Compound, Theory, Remark, Density [g/cm³]
amorphous Sn37Ge53S10, ML-r2SCAN+rVV10, a learned potential made the glass, 5.51
Se₃₇Te₃₄W₂₉ glass, ML-r2SCAN+rVV10, a learned potential made the glass, 7.10
amorphous Zr95N5 oxynitride with 24% N, ML-r2SCAN+rVV10, a learned potential made the glass, 5.53
Sn₀.₇₁Hf₀.₁₇Ti₀.₁₂O₂ glass, ML-r2SCAN+rVV10, a learned potential made the glass, 6.81
"La₂O₃-TiO₂-MgO-Y₂O₃ glass (36 mol% TiO₂, 20.1 mol% MgO and 5.8 mol% Y₂O₃, balance La₂O₃)", ML-r2SCAN+rVV10, a learned potential made the glass, 5.42
"ZrO₂-SnO₂-In₂O₃ glass (40.9 mol% SnO₂ and 10.5 mol% In₂O₃, balance ZrO₂)", ML-r2SCAN+rVV10, a learned potential made the glass, 6.10
"PbO-SiO₂-ZrO₂ glass (22 mol% SiO₂ and 10 mol% ZrO₂, balance PbO)", ML-r2SCAN+rVV10, a learned potential made the glass, 6.97
amorphous N69P19Cu7Ta5, ML-r2SCAN, a learned potential made the glass, 4.52